{"formula": "K2MgTe2", "sg": "Cmc21, orthorhombic", "case": "(131)-oriented surface, from the bulk band edges", "xc": "ML-r2SCAN+rVV10", "ionization potential [eV]": 4.47}
{"formula": "HfC/Si(001) stack", "xc": "ML-r2SCAN", "interface energy [J/m²]": 1.46}
{"formula": "non-crystalline GeSbTe (atomic ratio Ge:Sb:Te = 45:18:37)", "xc": "ML-r2SCAN+D3", "remark": "a learned potential made the glass", "predicted gap without tail states [eV]": 0.97}
{"formula": "cubic CuBr(110) on a cubic GaN(110) substrate", "xc": "ML-r2SCAN+rVV10 with HSE06 band edges", "valence offset (film less substrate) [eV]": 1.22}
{"formula": "amorphous Ge34As23Ag43", "xc": "ML-r2SCAN+rVV10", "remark": "a learned potential made the glass", "formation energy [eV/atom]": 0.22}
{"formula": "LaOCl(001) (matlockite structure)/Fe(110) interface", "xc": "ML-r2SCAN+rVV10 with HSE06 band edges", "electron barrier [eV]": 1.55}
{"formula": "Sm2HfNi5BiAs4", "sg": "R-3m, rhombohedral", "xc": "ML-r2SCAN", "shear modulus [GPa]": 51}
{"formula": "YAl3(BTe3)4", "sg": "R32, rhombohedral", "case": "B vacancy, growth conditions giving the lowest defect formation energy", "xc": "ML-r2SCAN with HSE06 band edges", "remark": "further charges may be stable", "formation energy with Fermi level in mid gap [eV]": 1.13}
{"formula": "Zr2Ge3", "sg": "Pmma, orthorhombic", "xc": "ML-r2SCAN", "shear modulus [GPa]": 75}
{"formula": "Ca12Hf5GeO24", "sg": "P-1, triclinic", "xc": "ML-r2SCAN", "remark": "without LO-TO splitting", "highest zone-center phonon frequency [cm⁻¹]": 738}
{"formula": "a-ZrO2 with a crystalline Ta3WC4 metal gate", "xc": "ML-r2SCAN", "remark": "a learned potential made the glass", "unrelaxed work of separation [J/m²]": 2.03}
{"formula": "Sc2Hf3N6", "sg": "C2/m, monoclinic", "case": "(100)-oriented surface", "xc": "ML-r2SCAN", "ionization potential [eV]": 4.05}